Learned estimates of DFT results for known or invented materials.

We ran ML-r2SCAN on amorphous Ni93Zn7 (remark: a learned potential made the glass) and found that its density ρ is 8.94 g/cm³. When amorphous Zn0.68Sn0.17Ga0.15O1.245 is calculated with ML-r2SCAN+rVV10 (remark: a learned potential made the glass), the density ρ is 5.79 g/cm³. When amorphous La0.51Si0.49OxNy (N/(N+O) = 0.27) is calculated with ML-r2SCAN+rVV10 (remark: a learned potential made the glass), the density ρ is 4.91 g/cm³. When amorphous Mg0.47Ta0.36Y0.17OxNy (N/(N+O) = 0.18) is calculated with ML-r2SCAN+rVV10 (remark: a learned potential made the glass), the density ρ is 6.13 g/cm³. When amorphous Ba30Hf6Se64 is calculated with ML-r2SCAN+rVV10 (remark: a learned potential made the glass), the density ρ is 5.32 g/cm³. When amorphous Ti0.33Hf0.32Al0.31Y0.04OxNy (N/(N+O) = 0.46) is calculated with ML-r2SCAN+rVV10 (remark: a learned potential made the glass), the density ρ is 6.10 g/cm³. When amorphous Sb65Ga35 oxide is calculated with ML-r2SCAN+rVV10 (remark: a learned potential made the glass), the density ρ is 5.71 g/cm³. We ran ML-r2SCAN+rVV10 on amorphous Zn79Hf11In6Sn4 oxide (remark: a learned potential made the glass) and found that its density ρ is 6.35 g/cm³. We ran ML-r2SCAN+rVV10 on amorphous Sr0.67Al0.33OxNy (N/(N+O) = 0.81) (remark: a learned potential made the glass) and found that its density ρ is 4.00 g/cm³. When amorphous Co88Ge10Nb2 is calculated with ML-r2SCAN (remark: a learned potential made the glass), the density ρ is 8.85 g/cm³. When amorphous Si0.78B0.12Mg0.1OxNy (N/(N+O) = 0.43) is calculated with ML-r2SCAN+rVV10 (remark: a learned potential made the glass), the density ρ is 2.61 g/cm³. When amorphous In51Si26Zn23 oxide is calculated with ML-r2SCAN+rVV10 (remark: a learned potential made the glass), the density ρ is 5.43 g/cm³. When amorphous Sn0.32Zn0.31In0.19Ga0.18O1.505 is calculated with ML-r2SCAN+rVV10 (remark: a learned potential made the glass), the density ρ is 6.22 g/cm³. We ran ML-r2SCAN+rVV10 on amorphous Zn0.81Si0.13Zr0.06O1.19 (remark: a learned potential made the glass) and found that its density ρ is 5.04 g/cm³. When amorphous Hf0.87Sr0.09Si0.04O1.91 is calculated with ML-r2SCAN+rVV10 (remark: a learned potential made the glass), the density ρ is 8.72 g/cm³. We ran ML-r2SCAN on amorphous Ca74Mg13Zr13 (remark: a learned potential made the glass) and found that its density ρ is 2.05 g/cm³. We ran ML-r2SCAN+rVV10 on amorphous S20Ga19Te48Se13 (remark: a learned potential made the glass) and found that its density ρ is 4.91 g/cm³. When amorphous P0.76Hf0.17Ta0.07O2.415 is calculated with ML-r2SCAN+rVV10 (remark: a learned potential made the glass), the density ρ is 3.69 g/cm³. When amorphous Si0.67Ta0.33O2.165 is calculated with ML-r2SCAN+rVV10 (remark: a learned potential made the glass), the density ρ is 4.02 g/cm³. We ran ML-r2SCAN+rVV10 on non-crystalline 25.5Nb2O5-42.8HfO2-12.4La2O3-19.3TiO2 (mol%) (remark: a learned potential made the glass) and found that its density ρ is 6.22 g/cm³. We ran ML-r2SCAN+rVV10 on amorphous Zr69Al31 oxide (remark: a learned potential made the glass) and found that its density ρ is 4.93 g/cm³. We ran ML-r2SCAN+rVV10 on amorphous Bi7Se45Te48 (remark: a learned potential made the glass) and found that its density ρ is 5.36 g/cm³. We ran ML-r2SCAN+rVV10 on non-crystalline 51.9SiO2-20.8B2O3-9.1Al2O3-18.2TiO2 (mol%) (remark: a learned potential made the glass) and found that its density ρ is 2.34 g/cm³. We ran ML-r2SCAN+rVV10 on amorphous Ti43Nb35Al18Hf4 oxide (remark: a learned potential made the glass) and found that its density ρ is 4.31 g/cm³.